Machine-learning estimates, not calculations

a film of hexagonal Ti3Al(10-10) on orthorhombic GaO2H(100) was studied in estimated r2SCAN+rVV10 (remark: this method failed a lab check: work of separation), where its interfacial work of separation equals 3.01 J/m². Within estimated r2SCAN+rVV10, the Re(0001)–zinc blende-type BN(110) interface (remark: this method failed its lab check) is found to have an interfacial work of separation of 2.41 J/m². Within estimated r2SCAN+rVV10, the Ca(001)–CeO2(110) interface (remark: this method failed a lab check: a work of adhesion's change between two substrates) is found to have an interfacial work of separation of 2.2 J/m². Within estimated r2SCAN+rVV10, a film of hexagonal TiB2(0001) on cubic YPt2(110) is found to have an interfacial work of separation of 4.72 J/m². P6322 Ni3N(10-11) on P-3m1 La2O3(01-11) was studied in estimated r2SCAN+rVV10 (remark: this method failed a lab check: work of separation), where its interfacial work of separation equals 1.55 J/m². Within estimated r2SCAN+rVV10, Fm-3m Ag(111) on Fd-3m LiGa(111) is found to have an interfacial work of separation of 1.26 J/m². Within estimated r2SCAN+rVV10, Pnma BaH2(100) on Pmc21 InGaN2(100) [wurtzite (11-20)] is found to have an interfacial work of separation of 1.96 J/m². Within estimated r2SCAN+rVV10, a film of orthorhombic Cu3Ge(001) on trigonal HfSe2(0001) (remark: this method failed a lab check: work of separation) is found to have an interfacial work of separation of 0.63 J/m². Within estimated r2SCAN+rVV10, P63/mmc Sc2O2S(0001) on P-31m PbSb2O6(11-20) is found to have an interfacial work of separation of 1.44 J/m². Within estimated r2SCAN+rVV10, R-3m TlBiTe2(0001) on P21/m PbTi3O7(101) is found to have an interfacial work of separation of 0.36 J/m². Pm-3n Mo3Si(110) on Pm-3m KZnF3(110) was studied in estimated r2SCAN+rVV10 (remark: this method failed a lab check: work of separation), where its interfacial work of separation equals 1.49 J/m². a film of cubic K2Te(111) on tetragonal CuAlSe2(103) was studied in estimated r2SCAN+rVV10, where its interfacial work of separation equals 0.34 J/m². Within estimated r2SCAN+rVV10, La(111) on ZrN(110) (rock salt structure) (remark: this method has passed no lab check, and failed one on pairs that react) is found to have an interfacial work of separation of 2.94 J/m². Within estimated r2SCAN+rVV10, a film of cubic ZrRh3(100) on trigonal MgBr2(0001) (remark: this method failed a lab check: work of separation) is found to have an interfacial work of separation of 0.47 J/m². a film of tetragonal YSi2(001) on orthorhombic GeSe(001) was studied in estimated r2SCAN+rVV10 (remark: this method failed a lab check: work of separation), where its interfacial work of separation equals 0.7 J/m². Within estimated r2SCAN+rVV10, a film of tetragonal Ti3Ge(110) on hexagonal V2AlC(0001) is found to have an interfacial work of separation of 4.3 J/m².